Surrogate-model predictions

ML-estimated HSE06 hybrid DFT gives a defect pair of a vanadium interstitial defect and a hydrogen interstitial defect in monoclinic ZrO2 (P21/c, monoclinic) a binding energy (positive if they attract) (Fermi level at the host's own trapped hole's level) of -0.31 eV.
ML-estimated HSE06 predicts that S occupying one Si site as a nearest neighbour of one Sn atom in place of a host C atom in 4H-SiC has an energy gain upon S_Si(+1) + Sn_C(0) → S_Si–Sn_C(+1) of 1.04 eV.
ML-predicted HSE06 gives the nearest-neighbour configuration of the K_i defect and one Ti atom in place of a host Ga atom in beta-Ga2O3 a binding energy in the neutral charge state of 0.07 eV.
ML-HSE06 predicts that the In_Hf-C_i pair in monoclinic HfO2 (P21/c) has a binding energy (positive if they attract) (between neutral defects) of 3.15 eV.
ML-estimated HSE06 predicts that substitutional Hf on the Al sublattice next to interstitial Cr in α-Al2O3 has a charge-conserving binding energy for Hf_Al(+1) + Cr_i(+2) → Hf_Al–Cr_i(+3) of -0.69 eV.